# Machine-learning estimates for materials that may not exist (not first-principles results)

Calculations on orthorhombic Ti4Ni5Ga (Pmmm, No. 47) with ML-r²SCAN yield an interband ε2 (1.25 eV) of 20.
Calculations on monoclinic Sr5Ti2N6 (C2, No. 5) with ML-r²SCAN yield an electron density of states mass of 0.6 m_e.
With ML-r²SCAN, we obtain for orthorhombic PuCu4 (Imma, No. 74) a lead of parallel spins over the best other order of -42 meV per magnetic atom.
With ML-r²SCAN, we obtain for orthorhombic Y2GaAl (Amm2, No. 38) an elastic constant (C11) of 116 GPa.
Calculations on orthorhombic SrIn2GeO6 (Cmc2_1, No. 36) with ML-r2SCAN + SOC yield a valence spin splitting of 0.8 meV.
Calculations on monoclinic InY2Se4Br (C2/m, No. 12) with ML-r2SCAN+rVV10 yield a Poisson ratio of 0.28.
With ML-r2SCAN+rVV10, we obtain for SnH2 (C2/m) a highest phonon frequency of 2465 cm-1.
With ML-r2SCAN with HSE06 band edges, we obtain for the point defect F_O in orthorhombic Sr2ZnO3 (Pnma, No. 62) (at the chemical potential limit most favorable to the defect) (remark: further charges may be stable) a formation energy with Fermi level at valence band top (charge -1) of 6.2 eV.
Calculations on hexagonal Ni6BAs2 (P-62m, No. 189) with ML-r²SCAN yield a density of 8.7 g/cm³.
With ML-r²SCAN, we obtain for orthorhombic Nd3Tl2Ru2O12F3 (F222, No. 22) (remark: 4f levels left out) a predicted gap slope with log volume of 0.6 eV.
Calculations on a HgCdTe2 (001) [zincblende (100)]/Li2Te (111) stack, fit 2 with ML-r2SCAN+rVV10 with HSE06 band edges yield a conduction offset (film less substrate) of -2.2 eV.
Calculations on orthorhombic CaPdIn (Pnma, No. 62) with ML-r²SCAN yield a mean interband ε2 from 800 to 2500 nm of 36.
Calculations on rhombohedral Ca3MgIrO6 (R-3c, No. 167) with ML-r²SCAN yield a vibrational free energy (298 K) of 32 meV/atom.
Calculations on Ru4Pt3 (R-3m) with ML-r²SCAN yield a largest spin moment within a sphere of 0.5 μB.
With ML-r²SCAN, we obtain for EuPdH3 (Pm-3m) an interband ε2 (0.75 eV) of 17.
With ML-r²SCAN, we obtain for monoclinic Hf2PtAs (P2_1/m, No. 11) a plasmonic quality −ε1/ε2 at 633 nm of 0.0.
Calculations on orthorhombic K4Ag4GeRh3F24 (Cmcm, No. 63) with ML-r²SCAN yield a resistivity times mean free path along worst axis of 482 ×10⁻¹⁶ Ω m².
Calculations on tetragonal Hf6Fe7CuP8 (P4/m, No. 83) with ML-r²SCAN yield a Curie Weiss temperature of 279 K.
With ML-r2SCAN with HSE06 band edges, we obtain for the point defect Y_Sn in rhombohedral magnesium hexafluorostannate (R-3, No. 148) (remark: further charges may be stable) a transition level below conduction band (+1/0) of 6.8 eV.
Calculations on tetragonal La2CoO4 (I4/mmm, No. 139) with ML-r2SCAN+U yield a log moment slope with log volume of 0.1.
With ML-r2SCAN+U, we obtain for Cs2Co2PdO6 (C2/m) a distance to the next conduction band of 0.2 eV.
Calculations on CsPt2Bi2 (C2/m) with ML-r2SCAN+rVV10 yield a bulk over shear modulus of 2.6.
With ML-r²SCAN, we obtain for hexagonal Ti2Al4V2N (P-6m2, No. 187) a states at Fermi level of 0.52 per eV per atom.
With ML-r2SCAN+rVV10, we obtain for hexagonal Co (0001) deposited on Ta5Si3 (101) a contact potential of 0.9 eV.